Surrogate-model predictions

When tetragonal MoO2(001)/ZrSiSe(001) is calculated with ML-predicted r²SCAN+rVV10, the work of separation is 1.3 J m-2. When Ti3InN(100)/LiZn(100) is calculated with ML-predicted r²SCAN+rVV10, the work of separation is 3 J m-2. When Mg(0001) in contact with LiGaO2(100) is calculated with ML-predicted r²SCAN+rVV10 (remark: this method failed a lab check: a work of adhesion's change between two substrates), the work of separation is 1.6 J m-2. When LiPb(11-20)/BaO2(001) is calculated with ML-predicted r²SCAN+rVV10 (remark: this method failed a lab check: work of separation), the work of separation is 0.6 J m-2. When Pm-3m LuMg(100) on Fm-3m HfN(100) is calculated with ML-predicted r²SCAN+rVV10, the work of separation is 2.4 J m-2. When Imm2 SrSi6N8(010) on P41212 TeO2(100) is calculated with ML-predicted r²SCAN+rVV10, the work of separation is 1.8 J m-2. We ran ML-predicted r²SCAN+rVV10 on Pt(111)/Ti6Ge5(110) and found that its work of separation is 4.8 J m-2. We ran ML-predicted r²SCAN+rVV10 on FePd(101)/Cd(10-10) and found that its work of separation is 2.5 J m-2. We ran ML-predicted r²SCAN+rVV10 on RbBr(100)/Ca4Sb2O(001) and found that its work of separation is 0.6 J m-2. We ran ML-predicted r²SCAN+rVV10 on YSe(100)/NiSb2(101) and found that its work of separation is 1.4 J m-2. We ran ML-predicted r²SCAN+rVV10 on NbAs2(001)/ScSi(010) and found that its work of separation is 2.3 J m-2. We ran ML-predicted r²SCAN+rVV10 on F-43m SiGe(110) on P42/mnm SnO2(110) and found that its work of separation is 2.2 J m-2. We ran ML-predicted r²SCAN+rVV10 on Pm-3m LaB6(111) on P63/mmc Zr(0001) and found that its work of separation is 3.3 J m-2. When I-42m NiSi3P4(100) on Pbca HfO2(010) is calculated with ML-predicted r²SCAN+rVV10, the work of separation is 1.3 J m-2. When NiAl(110)/InP(100) is calculated with ML-predicted r²SCAN+rVV10 (remark: this method failed a lab check: work of separation), the work of separation is 2.2 J m-2. We ran ML-predicted r²SCAN+rVV10 on Mo2N(001)/TaB2(10-12) and found that its work of separation is 4.7 J m-2. When TiSi2(010) [Cmcm]/MoN(10-10) is calculated with ML-predicted r²SCAN+rVV10, the work of separation is 3.3 J m-2. When Ag(111) in contact with C-ended Ti3AlC(001) is calculated with ML-predicted r²SCAN+rVV10 (remark: this method has passed no lab check, and failed one on pairs that react), the work of separation is 2.1 J m-2. We ran ML-predicted r²SCAN+rVV10 on Dy(0001)/NiSi(111) and found that its work of separation is 3.8 J m-2. When Li(110) in contact with Sc-ended ScB2(0001) is calculated with ML-predicted r²SCAN+rVV10 (remark: this method has passed no lab check, and failed one on pairs that react), the work of separation is 1.6 J m-2. When PdTe2(0001)/CuBr(111)A is calculated with ML-predicted r²SCAN+rVV10 (remark: this method failed a lab check: work of separation), the work of separation is 0.6 J m-2. We ran ML-predicted r²SCAN+rVV10 on FeNi3(111)/TiSe2(0001) and found that its work of separation is 1.5 J m-2. When Li(111)/tetragonal PbTiO3(100) is calculated with ML-predicted r²SCAN+rVV10 (remark: this method failed a lab check: work of separation), the work of separation is 1.8 J m-2. We ran ML-predicted r²SCAN+rVV10 on Mo5Si3(100)/TaSb2(10-1) and found that its work of separation is 2 J m-2.